Values estimated by a neural network for possibly hypothetical materials

Within ML-r2SCAN+rVV10, Ba3 In1 O1 (No. 221) is found to have a reflectance (550 nm) of 37.6 %.
Within ML-DFT-r2SCAN, Ag1 Co4 Ta1 (No. 216) is found to have a reflectance (550 nm) of 55.7 %.
In4 Pt1 Ru1 Sc2 (No. 38) was studied in ML-DFT-r2SCAN, where its reflectance (550 nm) equals 51.1 %.
Si3 Sn1 Ta3 Y4 (No. 122) was studied in ML-DFT-r2SCAN, where its reflectance (550 nm) equals 46.6 %.
C1 Ga1 Ti1 V1 (No. 186) was studied in ML-DFT-r2SCAN, where its reflectance (550 nm) equals 49.5 %.
Au3 Ba2 Mg1 P4 (No. 115) was studied in ML-DFT-r2SCAN, where its reflectance (550 nm) equals 36.3 %.
Au1 Ge4 In3 Mg2 (No. 115) was studied in ML-DFT-r2SCAN, where its reflectance (550 nm) equals 65.5 %.
Within ML-DFT-r2SCAN, Mn1 Si2 Ta6 (No. 189) is found to have a reflectance (550 nm) of 55.4 %.
Within ML-DFT-r2SCAN, Pd2 Rh1 Sc3 (No. 65) is found to have a reflectance (550 nm) of 41.2 %.
Ga3 Na2 Pd10 Rh15 (No. 225) was studied in ML-DFT-r2SCAN, where its reflectance (550 nm) equals 69.8 %.
Within ML-DFT-r2SCAN, Al4 Cu8 Y1 (No. 139) is found to have a reflectance (550 nm) of 57.0 %.
Within ML-DFT-r2SCAN, Cu6 Rh2 Ti1 W1 (No. 44) is found to have a reflectance (550 nm) of 60.2 %.
Within ML-DFT-r2SCAN, Ga4 Si1 Zr1 (No. 216) is found to have a reflectance (550 nm) of 69.2 %.
Within ML-DFT-r2SCAN, Cu1 Fe3 Ga2 Ir1 Te1 (No. 99) is found to have a reflectance (550 nm) of 52.1 %.
Ba2 Ca1 O6 Re1 (No. 225) was studied in ML-DFT-r2SCAN, where its reflectance (550 nm) equals 14.4 %.
Al5 Hf2 Ni6 (No. 200) was studied in ML-DFT-r2SCAN, where its reflectance (550 nm) equals 49.5 %.
Within ML-r2SCAN+rVV10, Bi2 Na3 Sn1 (No. 42) is found to have a reflectance (550 nm) of 50.4 %.
Sr3Pd9B2Bi (P-3m1) was studied in ML-DFT-r2SCAN, where its reflectance (550 nm) equals 50.7 %.
Within ML-DFT-r2SCAN, La1 Ni9 Rh4 (No. 140) is found to have a reflectance (550 nm) of 63.3 %.
Ba2 Ir5 P2 Ru1 Sn8 (No. 20) was studied in ML-DFT-r2SCAN, where its reflectance (550 nm) equals 47.3 %.
Within ML-DFT-r2SCAN, Al5 Au1 In1 (No. 123) is found to have a reflectance (550 nm) of 78.2 %.
B1 S5 Sc6 (No. 12) was studied in ML-DFT-r2SCAN, where its reflectance (550 nm) equals 29.0 %.
Within ML-DFT-r2SCAN, Ca1 In4 Mg4 Sr1 (No. 129) is found to have a reflectance (550 nm) of 63.1 %.
Within ML-DFT-r2SCAN, Au2 La1 Rh2 Sc1 (No. 164) is found to have a reflectance (550 nm) of 57.1 %.
Within ML-DFT-r2SCAN, CdIn2Co6W31 (C2/m) is found to have a reflectance (550 nm) of 56.3 %.
Ba6 Mn3 O19 Sc1 Zn4 (No. 115) was studied in ML-DFT-r2SCAN, where its reflectance (550 nm) equals 15.8 %.
Within ML-DFT-r2SCAN, Ag1 Ca6 Si1 (No. 127) is found to have a reflectance (550 nm) of 58.2 %.
Cr5 W3 (No. 123) was studied in ML-DFT-r2SCAN, where its reflectance (550 nm) equals 58.3 %.
Within ML-DFT-r2SCAN, Au2 Co6 Ga5 Ni2 (No. 12) is found to have a reflectance (550 nm) of 54.7 %.
ScCuSnGe2 (I-4m2) was studied in ML-DFT-r2SCAN, where its reflectance (550 nm) equals 59.8 %.
Within ML-DFT-r2SCAN, Nb2AuSn (P4/mmm) is found to have a reflectance (550 nm) of 49.8 %.
Within ML-DFT-r2SCAN, Ge1 Pt10 Sb1 Sr2 (No. 51) is found to have a reflectance (550 nm) of 59.1 %.